Compound & Space group & Functional & Compression modulus [GPa] \\
\hline
orthorhombic Bi2SnSr2 & Immm & ML-r2SCAN meta-GGA & 35.8 \\
trigonal RhSrAsO6 & P312 & ML-r2SCAN meta-GGA & 115 \\
tetragonal Mo7AlSi16 & P4/mmm & ML-r2SCAN meta-GGA & 212 \\
rhombohedral Pt2NiCrS6 & R-3 & ML-r2SCAN meta-GGA & 91 \\
monoclinic TiHfO & C2/m & ML-r2SCAN meta-GGA & 182 \\
trigonal RaO & P3m1 & ML-r2SCAN meta-GGA & 48.8 \\
MgGa6SnAs8 & F-43m & ML-r2SCAN meta-GGA & 65 \\
orthorhombic Tl12LaBa2 & Immm & ML-r2SCAN meta-GGA & 33.7 \\
C30H32N2 & P-1 & ML-r²SCAN+rVV10 & 11.5 \\
orthorhombic V2FeO5 & Cmcm & ML-r²SCAN+U & 185 \\
tetragonal InAuLa6 & I4/mmm & ML-r²SCAN+rVV10 & 37.9 \\
triclinic Cu2Al9Nb2Zr & P-1 & ML-r2SCAN meta-GGA & 129 \\